Approximate values from a learned model for possibly hypothetical materials (not simulated directly)

## Mg$_{3}$AsN in P4/mbm, #127, 300 K
ML-r²SCAN results
median heat-carrier speed: 3.69 km/s

## GeSiAs$_{2}$ in P3m1, #156, 300 K
ML-r²SCAN results
median heat-carrier speed: 2.46 km/s

## CdYS$_{2}$ in P2$_{1}$2$_{1}$2$_{1}$, #19, 300 K
ML-r²SCAN results
median heat-carrier speed: 2.09 km/s

## RbZnMg3F9 in P-6c2, at 300 K
ML-r²SCAN results
median heat-carrier speed: 2.56 km/s

## RbAuI$_{4}$O$_{12}$ in C2, #5, 300 K
ML-r²SCAN results
median heat-carrier speed: 1.52 km/s

## NbFeNi$_{2}$O$_{6}$ in R3, #146, 300 K
ML-r2SCAN+U results
median heat-carrier speed: 3.57 km/s

## MnAg$_{2}$GeSe$_{4}$ in I$\bar{4}$, #82, 300 K
ML-r2SCAN+rVV10 results
median heat-carrier speed: 1.191 km/s

## RuK$_{2}$Cs$_{2}$O$_{4}$ in C2/m, #12, 300 K
ML-r²SCAN results
median heat-carrier speed: 1.81 km/s

## LaRhO$_{3}$ (lanthanum rhodium oxide) in Pnma, #62, 300 K
ML-r²SCAN results
median heat-carrier speed: 2.71 km/s

## Ga$_{4}$ZnSiSb$_{3}$As$_{7}$ in P3, #143, 300 K
ML-r2SCAN+rVV10 results
median heat-carrier speed: 2.11 km/s

## Ra$_{2}$SeS in Pmn2$_{1}$, #31, 300 K
ML-r2SCAN+rVV10 results
median heat-carrier speed: 1.54 km/s

## MnSiO$_{4}$ in I$\bar{4}$m2, #119, 300 K
ML-r2SCAN+U results
median heat-carrier speed: 4.88 km/s